# Surrogate-model predictions for known or invented materials (not first-principles results)

At the ML-r2SCAN level, Ti3Si4Ge2 (space group Pmmm) shows a plasma energy in r2SCAN of 3.88 eV.
According to ML-r2SCAN, CaCu6Rh6 (space group Immm) has a plasma frequency of 3.62 eV.
At the ML-r2SCAN level, Ca2NiPt4Pd3 (space group P-4m2) shows a plasma frequency of 3.35 eV.
According to ML-r2SCAN, Hf2TiCoIr2Al2 (space group P-4m2) has a plasma frequency of 2.56 eV.
According to ML-r2SCAN, SrNiSb (space group I41md) has a plasma frequency of 3.29 eV.
At the ML-r2SCAN level, Sc2V3Fe (space group Cmcm) shows a plasma frequency of 2.35 eV.
At the ML-r2SCAN level, Y3Pt4Ga4 (space group Immm) shows a plasma frequency of 4.00 eV.
At the ML-r2SCAN level, Mg2Ni3Zn (space group R-3m) shows a plasma frequency of 4.54 eV.
According to ML-r2SCAN, YZn2Ag6 (space group Immm) has a plasma frequency of 5.27 eV.
At the ML-r2SCAN level, Y2CaGaGe2 (space group Ibam) shows a plasma frequency of 2.38 eV.
At the ML-r2SCAN level, Hf4In17Co12Ru3W2 (space group I4mm) shows a plasma frequency of 1.91 eV.
At the ML-r2SCAN level, Ba2Rh6Al (space group P-6m2) shows a plasma frequency of 3.05 eV.
According to ML-r2SCAN, In2Ga7Cu6NiSn (space group P-1) has a plasma frequency of 5.75 eV.
According to ML-r2SCAN, CaRhGaGe2 (space group I-4m2) has a plasma frequency of 4.01 eV.
According to ML-r2SCAN+rVV10, CsIrCl6 (space group P321) has a plasma frequency of 0.65 eV.
At the ML-r2SCAN level, BiGa2Al (space group P4/mmm) shows a plasma frequency of 8.93 eV.